Rb2S3(100) on a Sn2S3(001) substrate
functional: ML-r2SCAN+rVV10 with HSE06 band edges
band offset VBM(Rb2S3) − VBM(Sn2S3): -0.21 eV

MgI2(0001) on a Cu2CdGeSe4(001) substrate
functional: ML-r2SCAN+rVV10 with HSE06 band edges
band offset VBM(MgI2) − VBM(Cu2CdGeSe4): -1.93 eV

triclinic HfZrO4(001) [baddeleyite (001)] on an AlInN2(100) [wurtzite (11-20)] substrate
functional: ML-r2SCAN+rVV10 with HSE06 band edges
band offset VBM(HfZrO4) − VBM(AlInN2): -1.42 eV

Pnma Mg2SiO4(101) on P-42m AgIn5S8(001)
functional: ML-r2SCAN+rVV10 with HSE06 band edges
band offset VBM(Mg2SiO4) − VBM(AgIn5S8): -0.57 eV

GaP(110) on a BiS2(10-1) substrate
functional: ML-r2SCAN+rVV10 with HSE06 band edges
band offset VBM(GaP) − VBM(BiS2): 0.16 eV

CaS(100) on a LaNbO4(110) substrate
functional: ML-r2SCAN+rVV10 with HSE06 band edges
band offset VBM(CaS) − VBM(LaNbO4): 1.73 eV

F-43m ZnTe(111)B on R-3c Al2O3(0001)
functional: ML-r2SCAN+rVV10 with HSE06 band edges
band offset VBM(ZnTe) − VBM(Al2O3): 2.10 eV

monoclinic Ga2O3(100) on a RbLuSe2(0001) substrate
functional: ML-r2SCAN+rVV10 with HSE06 band edges
band offset VBM(Ga2O3) − VBM(RbLuSe2): -3.99 eV

ZnGeN2(100) on a triclinic HfZrO4(110) [baddeleyite (110)] substrate
functional: ML-r2SCAN+rVV10 with HSE06 band edges
band offset VBM(ZnGeN2) − VBM(HfZrO4): 1.49 eV

NaBr(110) on a Mg4Ta2O9(0001) substrate
functional: ML-r2SCAN+rVV10 with HSE06 band edges
band offset VBM(NaBr) − VBM(Mg4Ta2O9): 0.68 eV

PtP2(110) on a Te2SO7(010) substrate
functional: ML-r2SCAN+rVV10 with HSE06 band edges
band offset VBM(PtP2) − VBM(Te2SO7): 3.39 eV

rhombohedral GeTe(11-20) on a B2Se3(001) [Fddd] substrate
functional: ML-r2SCAN+rVV10 with HSE06 band edges
band offset VBM(GeTe) − VBM(B2Se3): 1.26 eV